Estimates for ideal, clean interfaces

1. Ce(001) on Hf-ended SrHfO3(010) (orthorhombic perovskite structure): ML-estimated r2SCAN+rVV10 (remark: this method failed a lab check: a work of adhesion's change between two substrates) work of separation 1.75 J m-2
2. cubic iron(II,III) oxide (110)/orthorhombic ScAlN2(010) [wurtzite (10-10)]: ML-estimated r2SCAN+rVV10 (remark: this method failed a lab check: work of separation) work of separation 2.55 J m-2
3. P63/mmc Hf(10-10) on P42/mnm Ti2N(111): ML-estimated r2SCAN+rVV10 work of separation 4.21 J m-2
4. orthorhombic AuSn4(001)/hexagonal potassium arsenide (0001): ML-estimated r2SCAN+rVV10 (remark: this method failed a lab check: work of separation) work of separation 0.93 J m-2
5. rhombohedral NaRhO2(10-14)/cubic YNiBi(110): ML-estimated r2SCAN+rVV10 work of separation 2.02 J m-2
6. L10 NbIr(110)/cubic ScPt3(110): ML-estimated r2SCAN+rVV10 work of separation 4.96 J m-2
7. titanium disilicide (010) (Cmcm)/monoclinic beryllium diphosphide (110): ML-estimated r2SCAN+rVV10 (remark: this method failed a lab check: work of separation) work of separation 1.74 J m-2
8. B2 TiTc(100)/tetragonal krypton difluoride (101): ML-estimated r2SCAN+rVV10 (remark: this method failed a lab check: work of separation) work of separation 7.13 J m-2
9. tetragonal iron platinum (100)/trigonal dititanium oxide (10-10): ML-estimated r2SCAN+rVV10 work of separation 5.18 J m-2
10. L12 HfIr3(100)/tetragonal niobium phosphide (103): ML-estimated r2SCAN+rVV10 work of separation 4.72 J m-2
11. P6/mmm TaB2(0001) on Fd-3m LaNi2(100): ML-estimated r2SCAN+rVV10 work of separation 4.05 J m-2
12. nickel(001)/B-terminated aluminium diboride-structured hafnium diboride (0001) interface: ML-estimated r2SCAN+rVV10 (remark: this method has passed no lab check, and failed one on pairs that react) work of separation 5.43 J m-2
13. cubic cobalt aluminide (110)/pyrite-type platinum diarsenide (110): ML-estimated r2SCAN+rVV10 (remark: this method failed a lab check: work of separation) work of separation 2.44 J m-2
14. cubic strontium sulfide (100)/tetragonal Sr4As2O(001): ML-estimated r2SCAN+rVV10 work of separation 0.5 J m-2
15. orthorhombic dinickel germanide (100)/orthorhombic niobium monoboride (010): ML-estimated r2SCAN+rVV10 work of separation 4.15 J m-2
16. cubic Cu3Au(111)/cubic iridium(111): ML-estimated r2SCAN+rVV10 work of separation 4.27 J m-2
17. α-MoGe2(001)/orthorhombic strontium hydride (100): ML-estimated r2SCAN+rVV10 (remark: this method failed a lab check: work of separation) work of separation 1.48 J m-2
18. cubic potassium oxide (110)/rhombohedral KYS2(10-14): ML-estimated r2SCAN+rVV10 work of separation 0.81 J m-2
19. hexagonal Nb3Se4(10-10)/tetragonal AlGaAs2(112) [zincblende (110)]: ML-estimated r2SCAN+rVV10 (remark: this method failed a lab check: work of separation) work of separation 0.95 J m-2
20. cubic ruthenium aluminide (100)/A15 Nb3Au(100): ML-estimated r2SCAN+rVV10 work of separation 5.52 J m-2
21. R-3m HgIn(01-12) on P4/nmm TmOI(001): ML-estimated r2SCAN+rVV10 (remark: this method failed a lab check: work of separation) work of separation 0.37 J m-2
22. cubic SrTl(100)/orthorhombic scandium monogermanide (001): ML-estimated r2SCAN+rVV10 work of separation 1.44 J m-2
23. Pm-3m CsPbBr3(110) on R-3m NaHF2(01-12): ML-estimated r2SCAN+rVV10 work of separation 0.27 J m-2
24. MAX-phase Ti2GaN(0001)/hexagonal beryllium(0001): ML-estimated r2SCAN+rVV10 work of separation 4.56 J m-2